## Hf₃CrCdO₁₀ (R3̄)
ML-r2SCAN results
electronic band gap at the r2SCAN level without SOC: 1.02 eV

## MnSnAs₄ (P2/m)
ML-r2SCAN results
electronic DOS at the Fermi energy: 0.240 per eV per atom